# Values estimated by a neural network for real and hypothetical materials (not calculations)

At the ML-HSE06 level, LaTiCuPt2 [No. 129] shows a predicted energy gap of 0.00 eV.
At the ML-r²SCAN on a learned potential's paths level, v(Y) migration in Ca2YAg3 [No. 65] (path: the easiest) shows a migration energy of 0.87 eV.
According to ML-r2SCAN, a neutral B vacancy in Li5MgIn6B8 [P2/m] (B-rich) has an energy of formation of 2.16 eV.
According to ML-r2SCAN, Au3W on amorphous SiO2 (remark: a learned potential made the glass) has a W_sep (unrelaxed) of 0.11 J/m2.
According to ML-r2SCAN, SrNi2Zn3 [No. 63] has an electrical resistivity at 300 K of 24.5 μΩ-cm.
According to ML-r²SCAN+rVV10, a (013)-oriented Sr2CdS3 surface [No. 62] has a surface energy of 0.70 J/m2.
According to an ML model of a dielectric-dependent hybrid + SOC, a KSb0.5Nb0.5O3/KSb0.5Ta0.5O3 heterostructure, coherently strained to (001)-oriented SrHf0.75Ti0.25O3 (remark: this method failed a lab check) has a CBO (KTa0.5Sb0.5O3 − KNb0.5Sb0.5O3) of 0.44 eV.
According to ML-r2SCAN, BaCr on a-ZrO2 (remark: a learned potential made the glass) has a W_sep (unrelaxed) of 2.78 J/m2.
According to ML-HSE06 + SOC, an In0.4375Ga0.5625As0.625P0.375/Ga0.625In0.375As heterostructure, coherently strained to (001)-oriented GaSb (remark: this method failed a lab check) has a VBO (In0.4375Ga0.5625As0.625P0.375 − In0.375Ga0.625As) of -0.09 eV.
According to an ML model of a dielectric-dependent hybrid + SOC, an Y0.5La0.5ScO3/AgTaO3 heterostructure, coherently strained to (001)-oriented SrHf0.5Ge0.5O3 (remark: this method failed a lab check) has a VBO (La0.5Y0.5ScO3 − AgTaO3) of -0.65 eV.
According to ML-r²SCAN with HSE06 band edges, a C-on-H antisite defect in C10H10N4O2 [No. 2] (at the allowed chemical potentials that minimize its formation energy) (remark: further charges may be stable) has a formation energy (EF = Eg/2) of 1.53 eV.
At the ML-r2SCAN level, V9Se8 [No. 1] (for T = 300 K) shows a phonon thermal conductivity of the isotopically pure crystal of 5.5 W/(m K).
At the ML-r2SCAN level, NbMgIn2 [No. 62] shows a shear modulus of 46.5 GPa.
According to ML-r²SCAN+rVV10, NaScSn2F8 [No. 2] has a formation energy of -3.14 eV atom⁻¹.
According to ML-r²SCAN+rVV10 on a learned potential's paths, Ag(i) diffusion in Ag2CdSnSe4 [No. 31] (path: the easiest) has a migration energy of 0.17 eV.
According to ML-r2SCAN, AgTiBO4 [No. 82] has a static k value of 9.1.